Estimated by a model fitted to DFT

compound; functional; ideal work of separation (W_sep) [J m⁻²]
hexagonal Na₃P(0001)/rhombohedral Ge₄As₂Te₇(0001) junction; ML-predicted r2SCAN+rVV10; 0.48